Rough figures, taken from calculations and perturbed at random.

According to approximate LDA (VASP, on a learned potential's structure), the grain boundary segregation energy per defect for a Σ5(210) grain boundary in Ir with P at interstitial site 1 and B at interstitial site 2 (2-fold supercell) equals about -1.60 eV.
For F on O's site next to interstitial H in α-quartz GeO2 (P3121) (remark: F_O–H_i(-2) has rearranged away from the named sites; the host may rearrange around F_O–H_i(-2); at or just beyond a band edge in HSE06), the approximate HSE06 (0/2−) charge transition level below the CBM is -0.01 eV.
As for diffusion of the Co_Ta-V_Ta complex in bcc Ta (Im-3m), the formation energy of a vacancy with approximate r²SCAN comes out at about 2.84 eV.
For reference, the approximate r²SCAN CBO (Al0.5Ga0.5As relative to GaAs) for the interface of Al0.5Ga0.5As on GaAs(001) is about 0.11 eV.
